formula & theory & remark & density [g cm⁻³] \\
\hline
amorphous Hf66Sr20Ti14 oxide & ML-r²SCAN+rVV10 & a learned potential made the glass & 7.64 \\
melt-quenched amorphous In-Ga-Ge-O (cation ratio In:Ga:Ge = 57:23:20) & ML-r²SCAN+rVV10 & a learned potential made the glass & 6.06 \\